Estimated by a model fitted to DFT

ML-HSE06 run on bulk 2H-MoS2 [P63/mmc], interstitial vanadium diffusion, +1 charge state finished: migration barrier = 1.04 eV
ML-predicted r2SCAN run on fluorite-type CoSi2 [Fm-3m], V(Si)-mediated Fe(Si) diffusion finished: migration barrier = 1.81 eV
ML-estimated r2SCAN run on SiC [P63mc], Ba migration by the vacancy mechanism, 4H, on C's site, paired with a vacancy of C, charge -4 finished: migration barrier = 4.09 eV
ML-estimated HSE06 run on LiTaO3 [R3c], Pt migration by the interstitial mechanism, rhombohedral, charge +2 finished: migration barrier = 2.01 eV
ML-estimated r2SCAN run on zinc blende GaSb [F-43m], Y(i) migration, +3 charge state finished: migration barrier = 1.37 eV
surrogate r2SCAN run on monoclinic HfO2 [P21/c], N(i) migration, -3 charge state finished: migration barrier = 2.35 eV
ML-HSE06 run on Al2O3 [R-3c], Fe migration by the vacancy mechanism, corundum, on Al's site, paired with a vacancy of Al, charge -1 finished: migration barrier = 2.79 eV
ML-predicted r2SCAN run on zinc blende GaAs [F-43m], Pd(i) migration, neutral finished: migration barrier = 0.33 eV